Machine-learning estimates for possibly hypothetical materials (not calculations).

With ML-r2SCAN meta-GGA, we obtain for Ga2 Mg1 W1 Zn2 [P2_1/m] an ω_p,min of 2.9 eV. Calculations on Rh2PtCu [R3m] with ML-r2SCAN meta-GGA yield an ω_p,min of 5.0 eV. With ML-r2SCAN meta-GGA, we obtain for C1 Re2 [R3m] an ω_p,min of 5.1 eV. Calculations on Al1 Co1 Rh1 Zn1 [P4mm] with ML-r2SCAN meta-GGA yield an ω_p,min of 3.7 eV. Calculations on Co1 Fe1 Ni2 [I4/mmm] with ML-r2SCAN meta-GGA yield an ω_p,min of 6.6 eV. Calculations on Pd1 Rh5 V6 [R-3m] with ML-r2SCAN meta-GGA yield an ω_p,min of 2.8 eV. With ML-r2SCAN meta-GGA, we obtain for Al3 Ba2 N4 [Cmce] an ω_p,min of 1.0 eV. Calculations on Ag1 Sb2 Te3 [Immm] with ML-r²SCAN+rVV10 yield an ω_p,min of 4.0 eV. With ML-r²SCAN+U, we obtain for Ag2CrTe5 [Pbam] an ω_p,min of 1.6 eV. Calculations on In1 La1 Zr2 [P4/mmm] with ML-r2SCAN meta-GGA yield an ω_p,min of 3.2 eV. With ML-r²SCAN+rVV10, we obtain for Ba2 Bi5 Sn4 [C2/m] an ω_p,min of 2.9 eV. With ML-r2SCAN meta-GGA, we obtain for B14 Co30 Cr1 Hf2 Ti4 [P-42m] an ω_p,min of 1.5 eV. With ML-r2SCAN meta-GGA, we obtain for Ag1 Al1 Pt1 Ti4 Zn3 [P3m1] an ω_p,min of 1.4 eV. With ML-r2SCAN meta-GGA, we obtain for Al3 Au1 Ca2 Cu4 [P-4m2] an ω_p,min of 4.5 eV. Calculations on Sr3ZrCo2 [Cmcm] with ML-r2SCAN meta-GGA yield an ω_p,min of 1.1 eV. Calculations on Al14 Hf1 Mo8 Si7 [P4/mmm] with ML-r2SCAN meta-GGA yield an ω_p,min of 1.3 eV. With ML-r2SCAN meta-GGA, we obtain for Bi1 Mg4 Sn2 [P2_1/m] an ω_p,min of 3.6 eV. With ML-r2SCAN meta-GGA, we obtain for Al6 Ba1 Co1 [P4/mmm] an ω_p,min of 3.3 eV. With ML-r2SCAN meta-GGA, we obtain for Mg3 Sc1 Zn2 [Cmmm] an ω_p,min of 4.3 eV. With ML-r2SCAN meta-GGA, we obtain for Mn3 Pt7 [C2/m] an ω_p,min of 2.6 eV. Calculations on Sr2PdPtN [P4/mmm] with ML-r2SCAN meta-GGA yield an ω_p,min of 1.7 eV. Calculations on HfZn2Ag2Pd [Fmm2] with ML-r2SCAN meta-GGA yield an ω_p,min of 3.5 eV. Calculations on MgHf2Mn2Ir2Al [P-4m2] with ML-r2SCAN meta-GGA yield an ω_p,min of 1.9 eV. With ML-r2SCAN meta-GGA, we obtain for Ta1 V3 W4 [P4/mmm] an ω_p,min of 6.7 eV.